| crystal | symmetry | method | density [g/cm³] |
|---|---|---|---|
| K2Pt3Bi3 | P63/mcm | ML-DFT (PBEsol) | 9.6 |